Surrogate-model predictions for possibly hypothetical materials (not calculations)

Calculations on the MnO(100) [Fm-3m]/AuI(001) [P42/ncm] interface with ML-r2SCAN+rVV10 with HSE06 band edges yield a ΔE_v (MnO relative to AuI) of 0.28 eV.

With ML-r2SCAN+rVV10 with HSE06 band edges, we obtain for the Ag2MoO4(110) [Fd-3m]/RbCl(100) [Fm-3m] interface, fit 2 a ΔE_v (Ag2MoO4 relative to RbCl) of 1.32 eV.

Calculations on I4/mmm Ba2HfS4(001) on Fd-3m Gd2Ti2O7(100) with ML-r2SCAN+rVV10 with HSE06 band edges (remark: 4f levels left out) yield a ΔE_v (Ba2HfS4 relative to Gd2Ti2O7) of 1.71 eV.

With ML-r2SCAN+rVV10 with HSE06 band edges, we obtain for P63/mmc WSe2(0001) on R-3m Sr3P2O8(0001) a ΔE_v (WSe2 relative to Sr3P2O8) of 0.72 eV.

With ML-r2SCAN+rVV10 with HSE06 band edges, we obtain for the Cu2CdSiTe4(001) [I-42m]/BaTiO3(100) [Amm2] interface a ΔE_v (Cu2CdSiTe4 relative to BaTiO3) of 2.57 eV.

With ML-r2SCAN+rVV10 with HSE06 band edges, we obtain for Pnnm FeP2(001) on C2/c Ta2O5(100) a ΔE_v (FeP2 relative to Ta2O5) of 3.07 eV.

With ML-r2SCAN+rVV10 with HSE06 band edges, we obtain for the GaN(0001)A [P63mc]/InSe(0001) [P63/mmc] interface a ΔE_v (GaN relative to InSe) of -2.08 eV.

Calculations on I4/mmm BaO2(001) on Fm-3m CaSe(100) with ML-r2SCAN+rVV10 with HSE06 band edges yield a ΔE_v (BaO2 relative to CaSe) of -1.26 eV.

With ML-r2SCAN+rVV10 with HSE06 band edges, we obtain for P42/nmc ZrO2(100) on I-42d ZnSiAs2(110) a ΔE_v (ZrO2 relative to ZnSiAs2) of -4.02 eV.

Calculations on the KSmS2(10-14) [R-3m]/Cu2CdSiSe4(010) [Pmn21] interface with ML-r2SCAN+rVV10 with HSE06 band edges (remark: 4f levels left out) yield a ΔE_v (KSmS2 relative to Cu2CdSiSe4) of -0.58 eV.

With ML-r2SCAN+rVV10 with HSE06 band edges, we obtain for P4/nmm AcOBr(001) on I-42d AgAlS2(103) a ΔE_v (AcOBr relative to AgAlS2) of -0.85 eV.

With ML-r2SCAN+rVV10 with HSE06 band edges, we obtain for R-3m NaInSe2(11-20) on P21/c ZnAs2(100) a ΔE_v (NaInSe2 relative to ZnAs2) of -1.48 eV.